Approximate values: calculated results with some random noise added.

Going by approximate hybrid DFT (HSE06), the binding energy (positive if they attract) (Ge_C(0) + Si_C(0) → Ge_C–Si_C(0)) for the complex formed by a substitutional germanium atom and a substitutional silicon atom in cubic diamond (carbon) should be -2.87 eV.
The predicted binding energy (positive if they attract) (Fermi level at mid-gap) for the complex formed by beryllium at the gallium position and lithium in an interstitial position in monoclinic gallium oxide, using approximate hybrid DFT (HSE06), is 1.2 eV.
The value we adopt for the approximate hybrid DFT (HSE06) binding energy (positive if they attract) (Hf_Si(0) + O_i(0) → Hf_Si–O_i(0)) of the complex formed by hafnium at the silicon position and interstitial oxygen in α-quartz silica is about 0.28 eV.
With the approximate hybrid DFT (HSE06) functional, the binding energy (positive if they attract) (Fermi level at the conduction band's bottom) for the complex formed by sulfur at the nitrogen position and a gallium-site vacancy in gallium nitride (remark: S_N–v_Ga can rearrange into a lower defect) works out to 3.15 eV.
The approximate DFT (r2SCAN) data give the binding energy (positive if they attract) (F_O(+1) + Hf_Ge(0) → F_O–Hf_Ge(+1)) for the complex formed by fluorine at the oxygen position and hafnium at the germanium position in quartz-type germanium dioxide as 0.34 eV.
Based on approximate PBE0, the binding energy (positive if they attract) (C_O(-2) + La_Hf(-1) → C_O–La_Hf(-3)) for C on O's site next to La on Hf's site in HfZrO4 (Pc, an ordered alloy) is estimated at about -1.00 eV.
If approximate hybrid DFT (HSE06) is used for the complex formed by lithium at the magnesium position and an oxygen-site vacancy in magnesium oxide, the resulting binding energy (positive if they attract) (Li_Mg(-1) + v_O(+1) → Li_Mg–v_O(0)) is about 1.02 eV.
The approximate DFT (r2SCAN) binding energy (positive if they attract) (Al_Si(-1) + Ga_Si(-1) → Al_Si–Ga_Si(-2)) for Al on Si's site next to Ga on Si's site in diamond cubic Si (Fd-3m) is -0.4 eV.
The binding energy (positive if they attract) (Nb_Hf(+1) + v_Hf(-4) → Nb_Hf–v_Hf(-3)) that approximate DFT (r2SCAN) assigns to the complex formed by niobium at the hafnium position and a hafnium-site vacancy in monoclinic hafnium oxide (P2_1/c, no. 14) (remark: Nb_Hf–v_Hf can rearrange into a lower defect; v_Hf(-4) may not be converged) is about 1.5 eV.
For reference, the approximate DFT (r2SCAN) binding energy (positive if they attract) (N_O(0) + N_O(+2) → N_O–N_O(+2)) for the complex formed by nitrogen at the oxygen position and nitrogen at the oxygen position in rhombohedral lanthanum aluminate (R-3c, no. 167) (remark: the host may rearrange around N_O(+2)) is about 3.3 eV.
Modelling the complex formed by lanthanum at the hafnium position and sulfur at the oxygen position in monoclinic hafnium oxide (remark: a level of La_Hf–S_O may be missing) with approximate PBE0, one finds that the binding energy (positive if they attract) (La_Hf(-1) + S_O(0) → La_Hf–S_O(-1)) is 0.13 eV.
Q: What is the approximate hybrid DFT (HSE06) binding energy (positive if they attract) (Fermi level at the valence band's top) for interstitial C next to interstitial F in 4H-SiC (P63mc) (remark: the host may rearrange around C_i–F_i(+3))? A: about 1.33 eV.
For the complex formed by a gallium antisite on the zinc site and an indium-site vacancy in IGZO (P2/m, no. 10, chemically ordered alloy) (remark: Ga_Zn–v_In can rearrange into a lower defect), approximate DFT (r2SCAN) gives the binding energy (positive if they attract) (Ga_Zn(+1) + v_In(-2) → Ga_Zn–v_In(-1)) as 0.55 eV.
We report the approximate PBE0 binding energy (positive if they attract) (Y_Ge(-1) + Y_Ge(-1) → Y_Ge–Y_Ge(-2)) for the complex formed by yttrium at the germanium position and yttrium at the germanium position in α-quartz germanium dioxide (P3_121, no. 152) (remark: Y_Ge–Y_Ge(-2) has rearranged away from the named sites; Y_Ge can rearrange into a lower defect) as about 0.31 eV.
The binding energy (positive if they attract) (Ga_Zr(+1) + Ti_Zr(0) → Ga_Zr–Ti_Zr(+1)) for the complex formed by gallium at the zirconium position and titanium at the zirconium position in m-zirconia (remark: the host may rearrange around Ga_Zr–Ti_Zr(+1); the host may rearrange around Ga_Zr(+1)), according to approximate PBE0, is 0.33 eV.
Turning to the complex formed by hafnium at the germanium position and yttrium at the germanium position in α-quartz germanium dioxide (remark: Hf_Ge–Y_Ge(0) is lower with its parts further apart; Y_Ge can rearrange into a lower defect), the approximate hybrid DFT (HSE06) binding energy (positive if they attract) (Hf_Ge(0) + Y_Ge(0) → Hf_Ge–Y_Ge(0)) amounts to 0.32 eV.
The binding energy (positive if they attract) (Y_La(0) + v_O(-2) → Y_La–v_O(-2)) that approximate PBE0 assigns to the complex formed by yttrium at the lanthanum position and an oxygen-site vacancy in hexagonal lanthanum oxide (P-3m1, no. 164) is about -0.02 eV.
Based on approximate hybrid DFT (HSE06), the binding energy (positive if they attract) (Fermi level at the conduction band's bottom) for the complex formed by arsenic at the silicon position and tin at the silicon position in alpha-quartz silica (remark: the host may rearrange around As_Si–Sn_Si(-1)) is estimated at -0.67 eV.
